ML estimates for real and hypothetical materials (not calculations)

| crystal | functional | remark | work of separation [J/m²] |
|---|---|---|---|
| Sm2O2S(01-11) grown on SrS(100) | ML-r²SCAN+rVV10 | this method failed a lab check | 0.70 |
| Pt(111) grown on Cu2O(111), lattice match 2 | ML-r²SCAN+rVV10 | this method failed a lab check | 2.37 |
| LaYO3(110) grown on cubic CdSe(100) | ML-r²SCAN+rVV10 | this method failed a lab check | 0.93 |
| Zn2V2O7(021) grown on InP(100) | ML-r²SCAN+rVV10 | this method failed a lab check | 0.89 |
| Pm-3m SrHg(111) on P63/mmc WS2(0001) | ML-r²SCAN+rVV10 | this method failed a lab check | 0.72 |
| P63/mmc AuSn(10-10) on P63mc ZnO(11-20) | ML-r²SCAN+rVV10 | this method failed a lab check | 0.92 |
| F-43m CdSe(110) on Pm-3m NbRh3(110) | ML-r²SCAN+rVV10 | this method failed a lab check | 2.46 |
| Pm-3m TiTc(100) on Fd-3m Si(110), fit 4 | ML-r²SCAN+rVV10 | this method failed a lab check | 4.79 |
| ZrSiS(001) grown on W2C(010) | ML-r²SCAN+rVV10 | this method failed a lab check | 2.09 |
| PtGe(001) grown on ZrTe5(010) | ML-r²SCAN+rVV10 | this method failed a lab check | 0.48 |
| BeF2(10-10) grown on AgIn5Se8(001) | ML-r²SCAN+rVV10 | this method failed a lab check | 0.38 |
| Rh(111) grown on BaSe3(101) | ML-r²SCAN+rVV10 | this method failed a lab check | 2.24 |
| MoSi2(001) grown on RuO2(110), lattice match 3 | ML-r²SCAN+rVV10 | this method failed a lab check | 3.32 |
| YCuS2(100) grown on RbLaSe2(0001), lattice match 2 | ML-r²SCAN+rVV10 | this method failed a lab check | 0.18 |
| Cu(111) grown on AgInS2(103) | ML-r²SCAN+rVV10 | this method failed a lab check | 1.61 |
| RbNdS2(10-14) grown on Cu(110), lattice match 4 | ML-r²SCAN+rVV10 | this method failed a lab check | 1.25 |
| CaTe(100) grown on HgCdTe2(100) [zincblende (110)] | ML-r²SCAN+rVV10 | this method failed a lab check | 0.37 |
| Ti3InN(111) grown on ZnSiN2(100) | ML-r²SCAN+rVV10 | this method failed a lab check | 3.44 |
| hexagonal GaN(0001)A grown on GaAs(100), lattice match 2 | ML-r²SCAN+rVV10 | this method failed a lab check | 3.35 |
| SrS(100) grown on SiC2N4(110) | ML-r²SCAN+rVV10 | this method failed a lab check | 0.37 |
| VN(100) grown on TmIn3(100) | ML-r²SCAN+rVV10 | this method failed a lab check | 1.67 |
| CaB2O4(101) grown on TiO2(110) (P4_2/mnm) | ML-r²SCAN+rVV10 | this method failed a lab check | 0.82 |
| GaPO4(0001) grown on MoSe2(0001) | ML-r²SCAN+rVV10 | this method failed a lab check | 0.37 |
| BaHBr(001) grown on Cu3Al(001) | ML-r²SCAN+rVV10 | this method failed a lab check | 0.51 |
| NbAs2(001) grown on RbLaS2(10-14) | ML-r²SCAN+rVV10 | this method failed a lab check | 0.99 |
| Pnna BiTaO4(010) on Fm-3m NaBr(110) | ML-r²SCAN+rVV10 | this method failed a lab check | 0.50 |
| Imm2 Cu2SnTe3(010) on P63/mmc NiAs(10-10) | ML-r²SCAN+rVV10 | this method failed a lab check | 0.73 |
| Sn(100) grown on V3B4(001) | ML-r²SCAN+rVV10 | this method failed a lab check | 3.21 |
| PrAlO3(01-12) grown on t-HfO2(001) | ML-r²SCAN+rVV10 | this method failed a lab check | 2.03 |
| InP(111)A grown on HfS2(0001), lattice match 2 | ML-r²SCAN+rVV10 | this method failed a lab check | 0.37 |
| Zr(0001) grown on AlP(110) | ML-r²SCAN+rVV10 | this method failed a lab check | 2.70 |
| ZnF2(110) grown on BeSe(100), lattice match 2 | ML-r²SCAN+rVV10 | this method failed a lab check | 1.17 |